Estimates for ideal, clean interfaces

Pm-3m Ti3AlN(110) on Im-3m Li(100)
functional: surrogate r²SCAN+rVV10
ideal work of separation: 2.11 J/m2

film of tetragonal Y₂BiO₂(001) on tetragonal ZnGeP₂(110)
functional: surrogate r²SCAN+rVV10
remark: this method failed a lab check: work of separation
ideal work of separation: 2.38 J/m2

film of hexagonal Pd₂Ge(112̄1) on tetragonal TaO₂(100)
functional: surrogate r²SCAN+rVV10
ideal work of separation: 1.11 J/m2

Ni₂Si(210) (Co2Si structure)–Au(001) interface
functional: surrogate r²SCAN+rVV10
remark: this method has passed no lab check, and failed one on pairs that react
ideal work of separation: 2.89 J/m2

film of trigonal CaMg₂N₂(0001) on rhombohedral Ca₂Pt₃O₈(0001)
functional: surrogate r²SCAN+rVV10
ideal work of separation: 1.42 J/m2

Hf(0001) on Ta-ended Ta2N(0001) (ε-Fe2N structure)
functional: surrogate r²SCAN+rVV10
remark: this method has passed no lab check, and failed one on pairs that react
ideal work of separation: 4.97 J/m2

film of tetragonal Ta₄N₅(001) on tetragonal Hf₂Si(001)
functional: surrogate r²SCAN+rVV10
ideal work of separation: 3.97 J/m2

film of γ-Sr₂GeSe₄(010) on orthorhombic GeS(001)
functional: surrogate r²SCAN+rVV10
ideal work of separation: 0.52 J/m2

film of orthorhombic PtGe₂(110) on perovskite CaSnO₃(010)
functional: surrogate r²SCAN+rVV10
remark: this method failed a lab check: work of separation
ideal work of separation: 1.18 J/m2

film of monoclinic LaNbO₄(221̄) on InSe(0001) (P6̄m2)
functional: surrogate r²SCAN+rVV10
ideal work of separation: 0.45 J/m2

film of orthorhombic ZrSi(010) on tetragonal Ba₂ZnN₂(001)
functional: surrogate r²SCAN+rVV10
remark: this method failed a lab check: work of separation
ideal work of separation: 1.09 J/m2

LaInO₃(001) (orthorhombic perovskite structure)–In(101) interface
functional: surrogate r²SCAN+rVV10
remark: this method failed a lab check: a work of adhesion's change between two substrates
ideal work of separation: 0.9 J/m2